ML estimates for materials that may not exist (not first-principles results):

1. InGaP2/a-Hf0.8Nb0.2O1.8N0.2 interface: ML-r2SCAN with hybrid band edges (remark: a learned potential made the glass; this method failed a lab check) electron tunneling barrier 1.2 eV
2. amorphous AlYO3 on Si: ML-r2SCAN with hybrid band edges (remark: a learned potential made the glass; this method failed a lab check) electron tunneling barrier 1.7 eV
3. amorphous La0.8Zn0.2O1.4 on monolayer WS2: ML-r2SCAN with hybrid band edges (remark: a learned potential made the glass; this method failed a lab check) electron tunneling barrier 3.2 eV
4. Ga2AsP/a-Ho2O3 interface: ML-r2SCAN with hybrid band edges (remark: a learned potential made the glass; this method failed a lab check; 4f levels left out) electron tunneling barrier 1.3 eV
5. amorphous Ti0.7Ca0.3O1.7 on GaN: ML-r2SCAN with hybrid band edges (remark: a learned potential made the glass; this method failed a lab check) electron tunneling barrier 1.0 eV
6. GaN/a-Zr0.8Sm0.2O1.9 interface: ML-r2SCAN with hybrid band edges (remark: a learned potential made the glass; this method failed a lab check; 4f levels left out) electron tunneling barrier 1.4 eV
7. 4H-SiC/a-Ta0.9Al0.1O1.75N0.44 interface: ML-r2SCAN with hybrid band edges (remark: a learned potential made the glass; this method failed a lab check) electron tunneling barrier -0.1 eV
8. Si/a-LuTaO4 interface: ML-r2SCAN with hybrid band edges (remark: a learned potential made the glass; this method failed a lab check) electron tunneling barrier 1.2 eV
9. GaN/a-Ca0.7Si0.3O1.3 interface: ML-r2SCAN with hybrid band edges (remark: a learned potential made the glass; this method failed a lab check) electron tunneling barrier 2.1 eV
10. Si3Ge/a-HfZrO4 interface: ML-r2SCAN with hybrid band edges (remark: a learned potential made the glass; this method failed a lab check) electron tunneling barrier 1.5 eV
11. Ge/a-Nb0.7Al0.3O2.2 interface: ML-r2SCAN with hybrid band edges, after melting in r2SCAN (remark: this method failed a lab check) electron tunneling barrier 1.4 eV
12. 4H-SiC/a-Al0.7Tm0.3O1.29N0.14 interface: ML-r2SCAN with hybrid band edges (remark: a learned potential made the glass; this method failed a lab check; 4f levels left out) electron tunneling barrier 0.7 eV
13. GaN/a-Ga0.7Lu0.3O0.91N0.39 interface: ML-r2SCAN with hybrid band edges (remark: a learned potential made the glass; this method failed a lab check) electron tunneling barrier 0.4 eV
14. GaAs/a-Si0.8Ge0.2O2 interface: ML-r2SCAN with hybrid band edges (remark: a learned potential made the glass; this method failed a lab check) electron tunneling barrier 3.0 eV
15. GaN/a-Y0.8Ba0.2O1.4 interface: ML-r2SCAN with hybrid band edges (remark: a learned potential made the glass; this method failed a lab check) electron tunneling barrier 1.4 eV
16. GaN/a-Nb0.9Zr0.1O2.45 interface: ML-r2SCAN with hybrid band edges (remark: a learned potential made the glass; this method failed a lab check) electron tunneling barrier 0.8 eV